Approximate values from a learned model for materials that may not exist (not simulated directly).

We ran ML-r2SCAN+rVV10 shifted to the HSE06 gap on C₂₀H₁₈Mn₃Br₄O₁₈ [#2] and found that its predicted optical absorption onset relative to Eg is 0.15 eV.
When KMnNpO₆ [#149] is calculated with ML-r2SCAN shifted to the HSE06 gap, the predicted optical absorption onset relative to Eg is 0.07 eV.
When Li₂BaPoSe₄ [#121] is calculated with ML-r2SCAN+rVV10 shifted to the HSE06 gap, the predicted optical absorption onset relative to Eg is 0.21 eV.
When BaSc₂Ge₃Se₁₀ [#11] is calculated with ML-r2SCAN shifted to the HSE06 gap, the predicted optical absorption onset relative to Eg is 0.22 eV.
We ran ML-r2SCAN+U shifted to the HSE06 gap on MgTi₄V₇O₁₆ [#8] and found that its predicted optical absorption onset relative to Eg is 0.10 eV.
We ran ML-r2SCAN shifted to the HSE06 gap on K₄PdIrO₆ [#5] and found that its predicted optical absorption onset relative to Eg is 0.05 eV.
We ran ML-r2SCAN shifted to the HSE06 gap on LaCeSe₂F₂ [#99] and found that its predicted optical absorption onset relative to Eg is 0.41 eV.
We ran ML-r2SCAN shifted to the HSE06 gap + SOC on YCdSe₂I [#12] and found that its predicted optical absorption onset relative to Eg is 0.25 eV.